Surrogate-model predictions

ScPt3(110)/ScAl3(110) junction | estimated r2SCAN+rVV10 | work of separation 5.57 J/m²
Ag(111)/Cu3Ge(100) junction | estimated r2SCAN+rVV10 | work of separation 2.15 J/m²
P4/nmm LaOF(100) on F-43m CdS(110) | estimated r2SCAN+rVV10 | work of separation 1.17 J/m²
Pt(111)/TiPtGe(100) junction | estimated r2SCAN+rVV10 (remark: this method failed a lab check: work of separation) | work of separation 4.01 J/m²
Ir2P(111)/SrGeTeO6(0001) junction | estimated r2SCAN+rVV10 (remark: this method failed a lab check: work of separation) | work of separation 0.48 J/m²
WC(11-20)/ZrH2(101) junction | estimated r2SCAN+rVV10 | work of separation 3.55 J/m²
RbF(100)/MgO(100) junction | estimated r2SCAN+rVV10 | work of separation 0.35 J/m²
Pb(111) on a BaO-terminated BaTiO3(001) (cubic perovskite type) substrate | estimated r2SCAN+rVV10 (remark: this method failed a lab check: a work of adhesion's change between two substrates) | work of separation 0.42 J/m²